Within ML-r²SCAN, FeC₄Pt₅ [Cmmm] is found to have a bulk modulus of 253 GPa.
Within ML-r2SCAN+rVV10, monoclinic TaSb₂(001) grown on orthorhombic BaAu₂P₄(001) (remark: this method failed a lab check) is found to have a work of separation (WoS) of 2.31 J/m^2.
Within ML-r2SCAN+rVV10, cubic YB₆(111) grown on cubic Ge(111) (remark: this method failed a lab check) is found to have a work of separation (WoS) of 1.48 J/m^2.
Within ML-r2SCAN+rVV10, trigonal CaCd₂Sb₂(0001) grown on cubic SrN₂O₆(100) (remark: this method failed a lab check) is found to have a work of separation (WoS) of 0.25 J/m^2.
Within ML-r2SCAN+rVV10, amorphous Si56Fe44 oxynitride with 58% N (remark: a learned potential made the glass) is found to have a material density of 3.75 g cm⁻³.
Within ML-r²SCAN, zinc mercury selenide (ZnHg₂Se₃) [P6₃/mmc] (for T = 300 K) is found to have an isotopically pure lattice thermal conductivity of 0.63 W/m-K.
trigonal Ge₂Sb₂Te₅(0001) grown on cubic C(110), lattice match 2 was studied in ML-r2SCAN+rVV10 with HSE06 band edges, where its valence band offset (Ge₂Sb₂Te₅ relative to C) equals 1.39 eV.
monolayer MoTe2 on Td-WTe2 was studied in ML-r2SCAN+rVV10, where its unrelaxed separation energy per unit area equals 0.29 J/m^2.
Within ML-r2SCAN+rVV10, In(101)/MoSSe monolayer (S side down) is found to have an unrelaxed separation energy per unit area of 0.49 J/m^2.
Within ML-r²SCAN, LaScAgAl [F-43m] is found to have an E_f of -0.28 eV atom⁻¹.
the Y₃SbP₂(10-13) surface [P-3m1] was studied in an ML model of the study of adsorption in HSE06 (starting from r2SCAN's structures), where its Ead of S using HSE06 equals -1.51 eV.
the TaV₂PO₁₀(3-1-21) surface [R3] was studied in ML-RPBE, where its ΔE_S (RPBE) equals 0.75 eV.
K2SnSbI [P3m1] was studied in ML-r2SCAN+rVV10, where its modulus of rigidity equals 10.3 GPa.
Within ML-r2SCAN+rVV10, scandium indium telluride (Sc₂InTe) [P6₃/mmc] is found to have a bulk modulus of 65 GPa.
Within ML-r2SCAN with HSE06's shift, non-crystalline SiO₂-Al₂O₃-MgO-K₂O (29.5 mol% MgO, 18.6 mol% Al₂O₃ and 9.6 mol% K₂O, balance SiO₂) (remark: a learned potential made the glass; this method failed a lab check) is found to have a predicted Tauc-plot optical bandgap of 5.64 eV.
lithium barium magnesium antimonide (Li₂BaMgSb₂) [P-4m2] was studied in ML-HSE, where its predicted energy band gap equals 1.22 eV.
amorphous Ti68Al17As15 oxide was studied in an ML model of a learned potential, where its mass density ρm equals 4.03 g cm⁻³.
the Ba-Ca-Mg-Ag compound Ba₆Ca₁₃Mg₇Ag₃ [P1] was studied in ML-r²SCAN, where its free-carrier plasma frequency equals 1.67 eV.
Sc4GeS4 [C2/m] was studied in ML-HSE, where its predicted energy band gap equals 0.00 eV.
Within ML-r²SCAN, the (0001) surface of Ni3O2 [R-3c] is found to have a work function φ of 5.48 eV.
strontium palladium hafnium oxide (Sr₂PdHfO₆) [P2₁/c] was studied in ML-r2SCAN+rVV10, where its E_f equals -2.73 eV atom⁻¹.
Within ML-r²SCAN, Ba₂Ca₆Mg₆In₃Ir₃ [P3m1] is found to have a free-carrier plasma frequency of 2.56 eV.
Within ML-r2SCAN+U, Mn₃(PO₄)₂ [P2₁/c] (remark: without LO-TO splitting) is found to have a highest phonon wavenumber at q = 0 (without LO–TO splitting) of 1131 1/cm.
Within ML-r2SCAN+rVV10, amorphous Y8Te54Se38 (remark: a learned potential made the glass) is found to have a Young modulus of 19.9 GPa.